Learned estimates of DFT results (not simulated directly):

ML-r²SCAN predicts that intermetallic Mg2In6Bi (C2/m) has a bulk modulus of 41.4 GPa.
ML-r²SCAN gives the (001) surface plane of SrNi2N2 (strontium nickel nitride) (I4/mmm) a work function of 1.50 eV.
ML-HSE06 with spin–orbit coupling gives the AlGaN (Al content 31.25%)–In0.1875Al0.25Ga0.5625N heterointerface on ZnO(0001) (remark: this method failed a lab check) an electron barrier from the first layer into the second of -0.52 eV.
ML-r2SCAN+rVV10 gives the MgBe2N2(10-11)/6H SiC(10-10) interface (remark: this method failed a lab check) a work of separation of 1.82 J/m².
ML-r2SCAN+rVV10 gives (Ta2O5)0.496(Y2O3)0.274(TiO2)0.159(SiO2)0.071 glass (remark: a learned potential made the glass) a density of 6.73 g/cm³.
ML-r2SCAN with hybrid band edges predicts that a-SrHfO3/4H-SiC (remark: a learned potential made the glass; this method failed a lab check) has an electron barrier of 0.20 eV.
ML-HSE gives Li2Ge2O5 (Pbcn) an electronic permittivity of 2.78.
ML-HSE06 with spin–orbit coupling predicts that the Cd0.8125Mg0.1875S0.9375Te0.0625–In0.875Ga0.125As0.875Sb0.125 heterointerface on InP(110) (remark: this method failed a lab check) has a hole barrier from the first layer into the second of -1.54 eV.
ML-r2SCAN with HSE06 band edges gives the TiH2/6H-SiC(0001) metal-semiconductor junction (remark: this method failed a lab check) an electron barrier of 0.36 eV.
ML-HSE06 with spin–orbit coupling predicts that the InGaAs (In content 75%)–GaAsSb (Sb content 81.25%) heterointerface on GaSb(001) (remark: this method failed a lab check) has an electron barrier from the first layer into the second of 0.63 eV.
ML-r2SCAN with hybrid band edges gives a-GeO2/InAlAs2 (remark: a learned potential made the glass; this method failed a lab check) an electron barrier of 0.68 eV.
ML-r2SCAN+rVV10 gives MoSSe monolayer (Se side down) in contact with Rh(110) a unrelaxed work of separation of 1.57 J/m².
ML-r2SCAN on a learned potential's paths gives interstitial Rh (Rh_{i}) diffusion in intermetallic FeRh2Cu (P4/mmm) (path: the easiest) a migration barrier of 0.42 eV.
ML-r²SCAN predicts that LaGaSi2 (lanthanum gallium silicide) (P-3m1) has a resistivity at 300 K of 30.6 μΩ cm.
ML-r²SCAN gives Cu3MoO6 (copper molybdenum oxide) (P-1) an electronic permittivity of 5.92.
ML-r2SCAN+U predicts that EuRbUF8 (europium rubidium uranium fluoride) (C2/m) has a bulk modulus of 53 GPa.